According to ML-r2SCAN, K2B12F12·2H2O [P21/c] has a vibrational free energy (200 K) of 112.9 meV/atom.